Estimated by a model fitted to DFT

According to ML-predicted r2SCAN+rVV10, Pnma SrNbO3(010) on Pnma CaZrO3(010) (remark: this method failed a lab check: work of separation) has a work of separation per unit area of 2.7 J/m².
According to ML-predicted r2SCAN+rVV10, RuB2 (100) grown on PdTe2 (0001) has a work of separation per unit area of 1.6 J/m².
At the ML-predicted r2SCAN+rVV10 level, I4/mmm In(110) on C2/c GdNbO4(010) (remark: this method failed a lab check: work of separation) shows a work of separation per unit area of 0.4 J/m².
At the ML-predicted r2SCAN+rVV10 level, Si (111) grown on Na2O (111) shows a work of separation per unit area of 1.1 J/m².
According to ML-predicted r2SCAN+rVV10, Co2FeAl (111) grown on WN (10-12) has a work of separation per unit area of 5.3 J/m².
According to ML-predicted r2SCAN+rVV10, TiN (100) grown on Ag2BaGeS4 (001) (remark: this method failed a lab check: work of separation) has a work of separation per unit area of 0.8 J/m².
At the ML-predicted r2SCAN+rVV10 level, R-3c GaF3(10-14) on Pnma SrZrO3(001) shows a work of separation per unit area of 1.9 J/m².
At the ML-predicted r2SCAN+rVV10 level, LaRh (010) grown on NaF (100) (remark: this method failed a lab check: work of separation) shows a work of separation per unit area of 0.4 J/m².
According to ML-predicted r2SCAN+rVV10, Hf(0001) on ZrC(110) (rock salt structure) (remark: this method has passed no lab check, and failed one on pairs that react) has an interface separation energy of 4.5 J/m².
According to ML-predicted r2SCAN+rVV10, TiB2 (0001) grown on rhombohedral InSe (0001) (remark: this method failed a lab check: work of separation) has a work of separation per unit area of 2.4 J/m².
At the ML-predicted r2SCAN+rVV10 level, SrMg (100) grown on ScF3 (110) (remark: this method failed a lab check: work of separation) shows a work of separation per unit area of 0.8 J/m².
At the ML-predicted r2SCAN+rVV10 level, HfIr3 (111) grown on YIr2 (111) shows a work of separation per unit area of 4.9 J/m².
At the ML-predicted r2SCAN+rVV10 level, Ca (111) on top of K2NiF4-structured Sr2TiO4 (001) (remark: this method failed a lab check: a work of adhesion's change between two substrates) shows an interface separation energy of 0.9 J/m².
At the ML-predicted r2SCAN+rVV10 level, LiI (100) grown on CaF2 (110) shows a work of separation per unit area of 0.6 J/m².
At the ML-predicted r2SCAN+rVV10 level, hexagonal Co (10-11) grown on TiN (100) shows a work of separation per unit area of 2.5 J/m².
According to ML-predicted r2SCAN+rVV10, Co2FeAl (110) grown on CsPbF3 (110) (remark: this method failed a lab check: work of separation) has a work of separation per unit area of 0.8 J/m².
At the ML-predicted r2SCAN+rVV10 level, La2BiO2 (101) grown on K2S (110) (remark: this method failed a lab check: work of separation) shows a work of separation per unit area of 0.7 J/m².
According to ML-predicted r2SCAN+rVV10, Be (0001) grown on Tc (10-10) has a work of separation per unit area of 4.3 J/m².
According to ML-predicted r2SCAN+rVV10, Hf3Al3C5 (0001) grown on Cr2AlC (10-10) has a work of separation per unit area of 2.1 J/m².
According to ML-predicted r2SCAN+rVV10, Pnma CoB(210) on P-4m2 AlGaAs2(001) [zincblende (100)] (remark: this method failed a lab check: work of separation) has a work of separation per unit area of 1.7 J/m².
At the ML-predicted r2SCAN+rVV10 level, P4/mmm CoPt(101) on Pm-3m TmMg(110) shows a work of separation per unit area of 3.9 J/m².
According to ML-predicted r2SCAN+rVV10, R-3m RbSmS2(10-14) on P-3m1 Mg3Sb2(0001) has a work of separation per unit area of 0.8 J/m².
At the ML-predicted r2SCAN+rVV10 level, β-W (100) grown on GaAs (100) (remark: this method failed a lab check: work of separation) shows a work of separation per unit area of 3.2 J/m².
According to ML-predicted r2SCAN+rVV10, Al (111) grown on Ac (110) has a work of separation per unit area of 1.7 J/m².